{"formula": "C13H16N4O4S", "sg": "P-1", "case": "N vacancy", "xc": "ML-HSE", "remark": "further charges may be stable", "(0/−1) thermodynamic transition level above the valence band edge [eV]": 2.72}
{"formula": "ZnPtF6", "sg": "R-3", "case": "lithium at the zinc position", "xc": "ML-HSE", "remark": "further charges may be stable", "(0/−1) thermodynamic transition level above the valence band edge [eV]": 0.57}
{"formula": "luzonite Cu3AsS4", "case": "nitrogen at the sulfur position", "xc": "ML-r2SCAN+rVV10 with HSE06 band edges", "remark": "further charges may be stable", "(0/−1) thermodynamic transition level above the valence band edge [eV]": 0.03}
{"formula": "Ge4Se9", "sg": "Pca21", "case": "nitrogen at the selenium position", "xc": "ML-r2SCAN+rVV10 with HSE06 band edges", "remark": "further charges may be stable", "(0/−1) thermodynamic transition level above the valence band edge [eV]": 1.03}
{"formula": "Nb2Ni3S8", "sg": "Pbam", "case": "Ni vacancy", "xc": "ML-HSE", "remark": "further charges may be stable", "(0/−1) thermodynamic transition level above the valence band edge [eV]": 0.58}
{"formula": "InAlP2", "sg": "P-4m2", "case": "phosphorus-on-indium antisite defect", "xc": "ML-DD-RSH-CAM", "remark": "further charges may be stable", "(0/−1) thermodynamic transition level above the valence band edge [eV]": 2.04}
{"formula": "Cd5O4S", "sg": "Imm2", "case": "oxygen-on-cadmium antisite defect", "xc": "ML-HSE", "remark": "further charges may be stable", "(0/−1) thermodynamic transition level above the valence band edge [eV]": 1.15}
{"formula": "Ba2SnSb2", "sg": "Cmc21", "case": "barium-on-tin antisite defect", "xc": "ML-r2SCAN+rVV10 with HSE06 band edges", "remark": "further charges may be stable", "(0/−1) thermodynamic transition level above the valence band edge [eV]": 0.64}
{"formula": "Sr3BiScO6", "sg": "R-3c", "case": "lead at the bismuth position", "xc": "ML-HSE", "remark": "further charges may be stable", "(0/−1) thermodynamic transition level above the valence band edge [eV]": 0.89}
{"formula": "Lu3Ga5O12 garnet", "case": "germanium at the oxygen position", "xc": "ML-HSE", "remark": "further charges may be stable", "(0/−1) thermodynamic transition level above the valence band edge [eV]": 4.08}
{"formula": "NH4Y(C2O4)(SeO4)·H2O", "sg": "P21/c", "case": "vacant hydrogen site", "xc": "ML-r2SCAN+rVV10 with HSE06 band edges", "remark": "further charges may be stable", "(0/−1) thermodynamic transition level above the valence band edge [eV]": 2.56}
{"formula": "Ga4GeO8", "sg": "C2/m", "case": "aluminum at the germanium position", "xc": "ML-r2SCAN with HSE06 band edges", "remark": "further charges may be stable", "(0/−1) thermodynamic transition level above the valence band edge [eV]": 1.43}
{"formula": "Sr2PoF2", "sg": "I4/mmm", "case": "vacant fluorine site", "xc": "ML-HSE", "remark": "further charges may be stable", "(0/−1) thermodynamic transition level above the valence band edge [eV]": 2.43}
{"formula": "magnesium germanium nitride", "sg": "Pna21", "case": "germanium-on-nitrogen antisite defect", "xc": "ML-HSE", "remark": "further charges may be stable", "(0/−1) thermodynamic transition level above the valence band edge [eV]": 2.80}
{"formula": "Ca9As2S6", "sg": "R32", "case": "As vacancy", "xc": "ML-HSE", "remark": "further charges may be stable", "(0/−1) thermodynamic transition level above the valence band edge [eV]": 2.21}
{"formula": "Si4Ge3As9Ir3Os4", "sg": "Pc", "case": "native silicon interstitial", "xc": "ML-HSE", "remark": "further charges may be stable", "(0/−1) thermodynamic transition level above the valence band edge [eV]": 1.01}
{"formula": "Hf2ON2", "sg": "I4/mmm", "case": "carbon at the oxygen position", "xc": "ML-r2SCAN with HSE06 band edges", "remark": "further charges may be stable", "(0/−1) thermodynamic transition level above the valence band edge [eV]": 2.16}
{"formula": "AgPt2PS4", "sg": "P63/mmc", "case": "vacant platinum site", "xc": "ML-HSE", "remark": "further charges may be stable", "(0/−1) thermodynamic transition level above the valence band edge [eV]": 0.43}
{"formula": "CeAgGe", "sg": "P63mc", "case": "Cd on Ag's site", "xc": "ML-HSE", "remark": "further charges may be stable", "(0/−1) thermodynamic transition level above the valence band edge [eV]": 0.33}
{"formula": "In7GaAl24P32", "sg": "P-43m", "case": "vacant phosphorus site", "xc": "ML-r2SCAN with HSE06 band edges", "remark": "further charges may be stable", "(0/−1) thermodynamic transition level above the valence band edge [eV]": 1.73}
{"formula": "Sb2SeS2", "sg": "P21/c", "case": "vacant selenium site", "xc": "ML-DD-RSH-CAM", "remark": "further charges may be stable", "(0/−1) thermodynamic transition level above the valence band edge [eV]": 1.40}
{"formula": "W2Si3P6Se", "sg": "P3m1", "case": "fluorine at the selenium position", "xc": "ML-HSE", "remark": "further charges may be stable", "(0/−1) thermodynamic transition level above the valence band edge [eV]": 1.02}
{"formula": "tungsten sulfoselenide", "sg": "R3m", "case": "tantalum at the tungsten position", "xc": "ML-r2SCAN+rVV10 with HSE06 band edges", "remark": "further charges may be stable", "(0/−1) thermodynamic transition level above the valence band edge [eV]": 0.06}
{"formula": "molybdenum sulfide selenide", "sg": "R3m", "case": "arsenic at the selenium position", "xc": "ML-DD-RSH-CAM", "remark": "further charges may be stable", "(0/−1) thermodynamic transition level above the valence band edge [eV]": 0.02}